Estimates, from a fitted model

# ML-estimated incompressibility [GPa]; ML-estimated Debye temperature [kelvins]
Bi3SeCl: 38, 142
Al0.1Ga0.9N: 200, 638
Mn₂AlC: 140, 589
V₁.₇Ti₀.₃O₃: 200, 620
Pt₆Se: 240, 201
Ba₂CoH₆: 38, 287
Ba₁.₈₉Ca₁.₁₁NbMoO₈.₅ (R3̄m): 80, 361
Na₂BaMnV₂O₈: 71, 392